Surrogate-model predictions for known or invented materials (not first-principles results).

ML-r2SCAN run on film of crystalline ZrAlN2 on HfO2 (remark: a learned potential made the glass) finished: unrelaxed work of separation = 2.99 J/m²
ML-r2SCAN run on film of crystalline IrMo on HfO2, interfacial oxygen 7 nm⁻² (remark: a learned potential made the glass) finished: unrelaxed work of separation = 2.72 J/m²
ML-r2SCAN run on film of Zn3Ni on ZrO2 (remark: a learned potential made the glass) finished: unrelaxed work of separation = 0.94 J/m²
ML-r2SCAN run on crystalline TaZr on amorphous HfO2 with 2 O/nm² between them (remark: a learned potential made the glass) finished: unrelaxed work of separation = 3.53 J/m²
ML-r2SCAN run on film of SbV on HfO2 (remark: a learned potential made the glass) finished: unrelaxed work of separation = 0.52 J/m²
ML-r2SCAN run on film of Ta3Ni on SiO2 (remark: a learned potential made the glass) finished: unrelaxed work of separation = 2.08 J/m²
ML-r2SCAN run on film of ScZn on ZrO2 (remark: a learned potential made the glass) finished: unrelaxed work of separation = 3.88 J/m²
ML-r2SCAN run on film of largely disordered NbTl on Al2O3, interfacial oxygen 2 nm⁻² (remark: a learned potential made the glass) finished: unrelaxed work of separation = 1.70 J/m²
ML-r2SCAN run on film of crystalline Ni3Ag on ZrO2, interfacial oxygen 7 nm⁻² (remark: a learned potential made the glass) finished: unrelaxed work of separation = 2.36 J/m²
ML-r2SCAN run on film of AlSn on HfO2, interfacial oxygen 2 nm⁻² (remark: a learned potential made the glass) finished: unrelaxed work of separation = 2.37 J/m²
ML-r2SCAN run on film of Bi3Pd on Al2O3, interfacial oxygen 4.5 nm⁻² (remark: a learned potential made the glass) finished: unrelaxed work of separation = 1.84 J/m²
ML-r2SCAN run on film of GaIr on ZrO2 (remark: a learned potential made the glass) finished: unrelaxed work of separation = 1.35 J/m²
ML-r2SCAN run on crystalline NbTc on amorphous Al2O3 with 2 O/nm² between them (remark: a learned potential made the glass) finished: unrelaxed work of separation = 2.40 J/m²
ML-r2SCAN run on film of crystalline MoNiC2 on Al2O3, interfacial oxygen 2 nm⁻² (remark: a learned potential made the glass) finished: unrelaxed work of separation = 2.13 J/m²
ML-r2SCAN run on film of crystalline Nb3Al on HfO2 (remark: a learned potential made the glass) finished: unrelaxed work of separation = 2.79 J/m²
ML-r2SCAN run on film of NiRh on HfO2, interfacial oxygen 7 nm⁻² (remark: a learned potential made the glass) finished: unrelaxed work of separation = 2.20 J/m²